{"formula": "NiPtInAl", "sg": "F-43m", "xc": "ML-r²SCAN", "position of the lowest plasmon resonance [eV]": 16.0}
{"formula": "hexagonal MnBi4OS6", "sg": "P6_3mc", "xc": "ML-r2SCAN and HSE06", "maximum polar-mode LO frequency ωLO [cm^-1]": 443}
{"formula": "tetragonal AlZn2Rh", "sg": "I4/mmm", "xc": "ML-r²SCAN", "resistivity scaling figure of merit ρλ for the best axis [×10⁻¹⁶ Ω m²]": 11.0}
{"formula": "orthorhombic ZrLa3O4", "sg": "Cmmm", "xc": "ML-r²SCAN", "small-sphere absorption in water over the 400–700 nm range [μm²/μm³]": 46.7}
{"formula": "monoclinic Pb3Sn2Co6Ti2", "sg": "P2/m", "xc": "ML-r²SCAN", "R(450 nm) [%]": 52.9}
{"formula": "monoclinic Mg5CuO6", "sg": "C2/m", "case": "at T = 300 K", "xc": "ML-r2SCAN+U", "median free path ℓ of the phonons that carry heat [nm]": 57}
{"formula": "tetragonal Y2O6S", "sg": "I-42m", "xc": "ML-r²SCAN", "hole mass parallel to the c-axis [m_e]": 5.5}
{"formula": "triclinic C12H12SrCl2N2O2", "sg": "P-1", "xc": "ML-r2SCAN+rVV10", "C13 [GPa]": 14}